amorphous (TiO2)0.9(MgO)0.1 / ML-r²SCAN+rVV10 (remark: a learned potential made the glass) / formation energy: -3.3 eV atom⁻¹
amorphous Hf0.69Y0.21Al0.1O0.738N0.738 / ML-r²SCAN+rVV10 (remark: a learned potential made the glass) / formation energy: -2.7 eV atom⁻¹
amorphous Nb23Te51S26 (at.%) / ML-r²SCAN+rVV10 (remark: a learned potential made the glass) / formation energy: -0.4 eV atom⁻¹
amorphous Sn60N40 (at.%, 2.564 g/cc) / ML-r²SCAN+rVV10 (remark: a learned potential made the glass) / formation energy: 0.2 eV atom⁻¹
amorphous Si20Ge14Se66 / ML-r²SCAN+rVV10 (remark: a learned potential made the glass) / formation energy: -0.3 eV atom⁻¹
amorphous (La2O3)0.71(Al2O3)0.29 / ML-r²SCAN+rVV10 (remark: a learned potential made the glass) / formation energy: -3.6 eV atom⁻¹
amorphous (ZnO)0.46(GeO2)0.34(ZrO2)0.11(SnO2)0.09 / ML-r²SCAN+rVV10 (remark: a learned potential made the glass) / formation energy: -1.9 eV atom⁻¹
amorphous (Al2O3)0.451(Y2O3)0.189(SiO2)0.361 / ML-r²SCAN+rVV10 (remark: a learned potential made the glass) / formation energy: -3.3 eV atom⁻¹